LiAsSeS in Pm, temperature: 300 | ML-DFT-r2SCAN | lattice contribution to the thermal conductivity at 300 K (directional average, single isotope per element, r2SCAN + BTE): 2.93 W m⁻¹ K⁻¹
Sc2H4ClO4F in R3 | ML-r2SCAN+rVV10 | electron band mass: 5.3 m_0
amorphous Ge₂₄Ga₁₀Se₆₆ | ML-DFT-r2SCAN (remark: a learned potential made the glass) | low-frequency dielectric constant: 9.4
trigonal K₂SiCl₆ in P3m1 | ML-r2SCAN+rVV10 | effective hole mass: 2.09 m_0
cubic V₇Sc₄Ge₆ in Im3̄m | ML-DFT-r2SCAN | orientation-averaged linear expansion coefficient α(300 K): 10.2 ppm/K
amorphous Ti0.6Zr0.4O2 on GaN | ML-r2SCAN with hybrid band edges (remark: a learned potential made the glass; this method failed a lab check) | conduction band offset E_c(Ti₀.₆Zr₀.₄O₂) − E_c(GaN): 0.77 eV
NbRh₃/Ge(001) metal-semiconductor junction | ML-DFT-r2SCAN | interface energy E_int: 0.38 J m-2
LaGa4 in I4/mmm, neutral La vacancy, La-rich | ML-DFT-r2SCAN | E_f: 2.98 eV
Zn3Si2 in P63/mmc | ML-DFT-r2SCAN | G-modulus: 31.6 GPa
trigonal La₂K₂Te₃S in P3m1 | ML-r2SCAN+rVV10 | effective hole mass: 0.98 m_0
Gd7ScO12 in I212121, Gd and Sc on each other's sites, charge: 0 | ML-DFT-r2SCAN | antisite pair formation energy (nearby sites): 0.05 eV
PbV2O6 in C2/m | ML-DFT-r2SCAN | lattice contribution to the thermal conductivity at 300 K (directional average, single isotope per element, r2SCAN + BTE): 2.23 W m⁻¹ K⁻¹
1L PtS₂/Rh(111) | ML-r2SCAN+rVV10 | ideal work of separation (unrelaxed): 2.00 J m-2
LaH₂/AlN(101̄0) metal-semiconductor junction | ML-r2SCAN with HSE06 band edges (remark: this method failed a lab check) | φ_Bn: 2.31 eV
monoclinic Al₅SiTe₅ in C2/m, (010) surface plane | an ML model of the study of adsorption in HSE06 (starting from r2SCAN's structures) | HSE06-calculated hydrogen adsorption energy ΔE_H: -0.25 eV
monoclinic InCa₄LiAs₄ in P2₁ | ML-DFT-r2SCAN | orientation-averaged linear expansion coefficient α(300 K): 14.9 ppm/K
stack with a mixed oxide of gadolinium (75%) and uranium (25%) between amorphous SiO₂ and amorphous HfO₂ | ML-DFT-r2SCAN (remark: a learned potential made the glass; this method failed a lab check; the HfO2 is largely crystalline) | V_t shift: -0.306 V
AgMg2InSe4 in Cm, Tb on Ag's site | ML-DFT-HSE06 (remark: further charges may be stable; 4f levels left out) | (+/0) charge transition level above the VBM: 1.11 eV
monoclinic AlSrIO₆ in C2 | ML-DFT-r2SCAN | electron band mass: 0.69 m_0
HfNi4SbAs7 in Immm | ML-r2SCAN+rVV10 | plasma energy: 3.49 eV
amorphous 86.3HfO₂-12.2MgO-1.5La₂O₃ (mol%) | ML-r2SCAN with HSE06's shift (remark: a learned potential made the glass; this method failed a lab check) | predicted E_g (Tauc): 5.54 eV
monoclinic Pu₂NpRb₃Te₆ in C2/m, (001) surface plane, from the bulk band edges | ML-DFT-r2SCAN | VBM depth below vacuum: 2.10 eV
orthorhombic SrB₂Se₄ in Cccm | ML-r2SCAN and PBEsol+U | high-frequency dielectric constant: 6.06
trigonal Sb₂Te(0001)/tetragonal CdZnTe₂(100) [zincblende (110)] stack | ML-r2SCAN+rVV10 with HSE06 band edges (remark: this method failed a lab check) | φ_Bn: 0.81 eV